Surrogate-model predictions

compound  case  functional  result
silicon  Te_Si-Cu_i complex  ML-HSE06  complex binding energy, Te_Si(0) + Cu_i(+1) → Te_Si–Cu_i(+1) 0.59 eV
4H-SiC  Sb substituting for Si next to one Ni atom in an interstitial position  ML-predicted HSE06  neutral complex dissociation energy 0.82 eV
polar orthorhombic HfO2  complex of O on the Hf sublattice and the H interstitial at nearest-neighbour separation  surrogate HSE06  binding energy (positive if they attract) (O_Hf(-2) + H_i(-1) → O_Hf–H_i(-3)) 2.08 eV
β-Si3N4  Ga_Si substitutional defect adjacent to Re occupying one Si site  surrogate HSE06  complex binding energy with E_F at the conduction band's bottom -1.23 eV